Rough figures, taken from calculations and perturbed at random

Crystal & Space group & Case & Theory & Remark & Result \\
\hline
GaN & - & native N interstitial next to Sn incorporated on the Ga sublattice (N_i–Sn_Ga) & approximate hybrid DFT (HSE06) & - & binding energy Eb (positive = bound) for Fermi level at the conduction band minimum 0.26 eV \\
4H-SiC & No. 186 & Sc incorporated on the Si sublattice next to Mg incorporated on the Si sublattice (Sc_Si–Mg_Si) & approximate hybrid DFT (HSE06) & - & (0/1+) charge transition level above the VBM 0.59 eV \\
2H-WSe2 & - & H in an interstitial position next to a W monovacancy (H_i–V_W) & approximate hybrid DFT (HSE06) & - & binding energy Eb (positive = bound) for V_W^2- + H_i^1+ -> (V_W-H_i)^1- 1.89 eV \\
α-quartz GeO2 & P3121 & Al on Ge's site next to Si on Ge's site & approximate hybrid DFT (HSE06) & - & (0/1+) charge transition level above the VBM 0.32 eV \\
monoclinic HfO2 & - & H in an interstitial position next to Y incorporated on the Hf sublattice (H_i–Y_Hf) & approximate hybrid DFT (HSE06) & - & (2-/0) charge transition level below the CBM 1.39 eV \\
β-Ga2O3 & - & Fe incorporated on the Ga sublattice next to Cl incorporated on the O sublattice (Fe_Ga–Cl_O) & approximate hybrid DFT (HSE06) & - & binding energy Eb (positive = bound) for neutral defects 1.43 eV \\
AlN & - & H in an interstitial position next to Be incorporated on the Al sublattice (H_i–Be_Al) & approximate hybrid DFT (HSE06) & - & binding energy Eb (positive = bound) for neutral defects 5.35 eV \\
zircon (ZrSiO4) & - & P incorporated on the Si sublattice next to Al incorporated on the Si sublattice (P_Si–Al_Si) & approximate hybrid DFT (HSE06) & some electrons of P_Si(-3) may be the host's own & binding energy Eb (positive = bound) for Fermi level at the host's own trapped electron's level -0.53 eV \\
monoclinic ZrO2 & No. 14 & O monovacancy next to C incorporated on the O sublattice (V_O–C_O) & approximate hybrid DFT (HSE06) & - & (2-/1-) charge transition level above the VBM 5.24 eV \\
HfZrO4 & Pc & Mg on Hf's site next to Si on Hf's site, an ordered alloy & approximate hybrid DFT (HSE06) & some electrons of Mg_Hf–Si_Hf(-4) may be the host's own; Mg_Hf–Si_Hf(-4) may not be converged; some electrons of Si_Hf(-2) may be the host's own & binding energy Eb (positive = bound) for Mg_Hf^2- + Si_Hf^2- -> (Mg_Hf-Si_Hf)^4- -0.2 eV \\
wurtzite ZnO & P63mc & In on Zn's site next to Si on Zn's site & approximate hybrid DFT (HSE06) & - & binding energy Eb (positive = bound) for In_Zn^1+ + Si_Zn^2+ -> (In_Zn-Si_Zn)^3+ -0.99 eV \\
InGaZnO4 & P2/m & Ga on Zn's site next to a vacancy of In, an ordered alloy & approximate hybrid DFT (HSE06) & Ga_Zn–v_In(+2) can rearrange into a lower defect; the host may rearrange around Ga_Zn–v_In(+2); a lower state of Ga_Zn–v_In(+2) may be missing; Ga_Zn–v_In can rearrange into a lower defect; the host may rearrange around v_In(0) & binding energy Eb (positive = bound) for Ga_Zn^1+ + V_In^0 + h⁺ -> (Ga_Zn-V_In)^2+ 0.51 eV \\